Estimated by a model fitted to DFT

Compound  Theory  Remark  Separation work [J m-2]
tetragonal Sn(110) grown on rhombohedral KLuS<sub>2</sub>(10-14)  ML-estimated r2SCAN+rVV10  this method failed a lab check: work of separation  0.4
cubic Rb<sub>2</sub>Te(110) grown on monoclinic Ca<sub>3</sub>WO<sub>6</sub>(001)  ML-estimated r2SCAN+rVV10  -  0.53
orthorhombic Ga(001) grown on cubic MgCu<sub>2</sub>(111)  ML-estimated r2SCAN+rVV10  -  2.65
cubic Au(111) grown on trigonal SnS<sub>2</sub>(0001)  ML-estimated r2SCAN+rVV10  this method failed a lab check: work of separation  0.47
tetragonal FeNi(001) grown on orthorhombic Ni<sub>3</sub>B(010)  ML-estimated r2SCAN+rVV10  -  4.92
cubic FeRh(110) grown on tetragonal XeF<sub>2</sub>(101)  ML-estimated r2SCAN+rVV10  this method failed a lab check: work of separation  3.04
cubic YbPd(110) grown on hexagonal ZrNi<sub>3</sub>(10-10)  ML-estimated r2SCAN+rVV10  -  3
hexagonal Cr<sub>2</sub>AlC(0001) grown on cubic TmTl(100)  ML-estimated r2SCAN+rVV10  -  3.43
cubic YPd<sub>3</sub>(111) grown on cubic ZnSe(110)  ML-estimated r2SCAN+rVV10  this method failed a lab check: work of separation  1.38
hexagonal Mg(0001) grown on cubic Li<sub>2</sub>Se(111)  ML-estimated r2SCAN+rVV10  this method failed a lab check: work of separation  0.28
cubic Mo<sub>3</sub>Si(111) grown on hexagonal AlN(0001)A  ML-estimated r2SCAN+rVV10  this method failed a lab check: work of separation  3.4
hexagonal LiPd(10-10) grown on tetragonal In(101)  ML-estimated r2SCAN+rVV10  -  2.55